Approximate values: calculated results with some random noise added.

The approximate HSE06 prediction for the metastable (+/0) charge transition level below the CBM of V_As–Si_In in CuAu-I ordered GaInAs2 (P-4m2, chemically ordered alloy) (remark: the host may rearrange around Si_In–v_As(0)) is about 0.32 eV.
Note on RuAl(110) on LaPO4(001) (monazite structure): n-type SBH with approximate r2SCAN+rVV10 with HSE06 band edges is 3.4 eV.
Question: For the InP–In0.3125Al0.1875Ga0.5As heterointerface, pseudomorphic on InP(110), what is the valence band offset ΔE_v (positive if lower in In0.3125Al0.1875Ga0.5As) in approximate HSE06 + spin-orbit coupling? Answer: about -0.35 eV.
As for the Hg0.5Zn0.5Te–CdTe heterointerface, pseudomorphic on CdTe(001), the conduction band offset ΔE_c (positive if lower in Hg0.5Zn0.5Te) with approximate HSE06 + spin-orbit coupling comes out at about 0.52 eV.
The approximate HSE06 + spin-orbit coupling number for the valence band offset ΔE_v (positive if lower in AlAs0.4375Sb0.5625) of the In0.5625Ga0.4375As–AlAs0.4375Sb0.5625 heterointerface, pseudomorphic on InP(110) is about -0.1 eV.
For the migration barrier in all three dimensions of vanadium interstitial migration in zinc blende AlAs (F-43m, +2 charge state, unpaired electrons: 3), approximate r2SCAN yields 1.92 eV.
Result for B substituting for Si in atomic layer 1 of the interface between amorphous Ti0.50Si0.50 and Si (site 3, coordinated by 4 Ti and 2 Si, sample 7), approximate r2SCAN (Ansatz, on VASP's structure, k points: 4) level, E_seg (bulk → site): about -0.31 eV.
The approximate r2SCAN result for the unrelaxed work of adhesion of BaPt on amorphous HfO2 (remark: a learned potential made the glass) is about 1.64 J m⁻².
For La on Ca's site next to a vacancy of Ca in CaF2 (Fm-3m) (remark: the host may rearrange around v_Ca(0)), approximate HSE06 gives the binding energy E_b (neutral defects, energy cost of separating the pair) as about 7.60 eV.
For the interfacial segregation energy relative to bulk In0.5Al0.5As of Zn substituting for Al or In at the In0.5Al0.5As/InP(001) interface (1.43 x 10^14 cm^-2), approximate r2SCAN yields about 0.0 eV.
Note on the KNb0.75Sb0.25O3–PbTiO3 heterointerface, pseudomorphic on PbTiO3(001) (remark: this method failed a lab check: barrier for electrons): conduction band offset ΔE_c (positive if lower in KNb0.75Sb0.25O3) with approximate dielectric-dependent hybrid + spin-orbit coupling is 0.41 eV.
If approximate r2SCAN is used for vacancy-assisted diffusion of substitutional germanium on titanium sites in anatase TiO2 (I41/amd, -4 charge state) (remark: The r2SCAN search in 96 sites also met a path whose top is at only about 2.0 eV), the resulting highest transition-state energy among solute hops is about 2.48 eV.
Approximate HSE06 metastable (0/-) charge transition level below the CBM for Ge on Al's site next to Mg on Al's site in α-Al2O3 (R-3c): 1.9 eV.
For the Ca(OH)2/MoS2 vdW heterojunction, the conduction band offset ΔE_c (positive if lower in MoS2) at the approximate r2SCAN+rVV10 with HSE06 band edges level of theory is about 3.16 eV.
For Be on Ga's site next to S on O's site in beta-Ga2O3 (C2/m), we find the approximate HSE06 binding energy E_b (Be_Ga (q = -1) + S_O (q = 0) ⇌ (Be_Ga–S_O) (q = -1), energy cost of separating the pair) to be about 1.11 eV.
Method: approximate r2SCAN+rVV10 with HSE06 band edges; property: valence band offset ΔE_v (positive if lower in LaAlO3); structure: Fm-3m Na2Te(111) on R-3c LaAlO3(0001); value: about 2.60 eV.
At the approximate r2SCAN level, the metastable (2+/+) charge transition level above the VBM for Y_Al–C_N in wurtzite AlN is -0.17 eV.
